| Formula | Space group | System | Theory | Result |
|---|---|---|---|---|
| Cs2Rb2RuO4 | C2/m, No. 12 | 300 K | ML-r2SCAN meta-GGA | κ_lat without phonon-isotope scattering 1.09 W/mK |
| Er3ONSe2 | C2/m, No. 12 | 300 K | ML-r2SCAN meta-GGA | κ_lat without phonon-isotope scattering 4.9 W/mK |
| CeFe3I3Br8 | I-4, No. 82 | 300 K | ML-r²SCAN+U+rVV10 | κ_lat without phonon-isotope scattering 0.48 W/mK |
| UPa6As4N8 | C2, No. 5 | - | ML-r2SCAN meta-GGA | isotropic average of the lattice thermal conductivity tensor at 300 K without isotopic disorder (phonon Boltzmann equation, r2SCAN meta-GGA) 7.4 W/mK |
| RbNbSeS | P63mc, No. 186 | 300 K | ML-r²SCAN+rVV10 | κ_lat without phonon-isotope scattering 8.1 W/mK |
| Ag3PaO4 | C2/m, No. 12 | 300 K | ML-r2SCAN meta-GGA | κ_lat without phonon-isotope scattering 1.83 W/mK |
| VReS4 | Pnma | at 300 K | ML-r²SCAN+rVV10 | κ_lat without phonon-isotope scattering 35 W/mK |
| Ag2PO2N | Cmc21, No. 36 | 300 K | ML-r2SCAN meta-GGA | κ_lat without phonon-isotope scattering 1.88 W/mK |